Estimates, from a fitted model

For each compound: ML-estimated band gap [eV]; ML-estimated ΔH_f [eV/atom]
Ta2Eu0.8Sn0.2S6: 0.99 -1.32
MoCo0.42Ni0.58O3: 1.56 -1.73
Li0.45Ag0.55GaS2: 3.04 -0.91
Ge0.06Te0.03Pb0.94Se0.97: 0.23 -0.48
ZnCs2As2Se5: 1.82 -0.74
Ba2Gd0.5Sm0.5InSe5: 2.25 -1.83
Zn0.94Sb0.06O (No. 186): 3.22 -1.77
Cc Li2Ga2SiTe6: 1.58 -0.58
Li0.26Na0.74AsSe2: 1.71 -0.61
ClHI2Zn: 4.61 -0.71
Ag3Sb0.94In0.06S3: 1.92 -0.21
Pb2SnS4: 1.21 -0.49
Cd3Tl10Cl16: 3.64 -1.15
BaCaHf2Se6: 1.39 -1.82
Ga2Se5Sr2: 2.44 -1.45
SrCuSe0.94S0.06F: 2.78 -2.25
FeEu2Ge2Se6O (No. 113): 1.74 -1.23
CuBiAs2S6: 1.17 -0.23
Dy4SnSe4O4 (No. 12): 1.21 -2.67
Li2Mn2.84Ni1.16O8: 1.40 -1.93
Na2Cd1.9Cu0.1Se3O12: 3.67 -1.22
BiCsO3: 2.29 -1.29
Ge3As2: 0.78 -0.05
KSnPSe5: 1.91 -0.55